| formula | symmetry | method | formation enthalpy [eV/atom] |
|---|---|---|---|
| SnLi4Se4 | Pnma | ML-rev-vdW-DF2 | -0.97 |
| AlNiY2O6 | P2_1/c | ML-r2SCAN+U | -3.12 |